Machine-learning estimates for real and hypothetical materials

Crystal	Space group	Case	Method	E_vac − E_F [eV]
tetragonal CaRu4P3(111)	P4/mmm	-	ML-r²SCAN	4.2
rhombohedral Pt3Cu4(01-12)	R3	-	ML-r²SCAN	5.1
NaPd4Sb	Cmmm	(010) surface	ML-r²SCAN	3.4
tetragonal Mg4HfPt5(111)	P4/mmm	-	ML-r²SCAN	4.2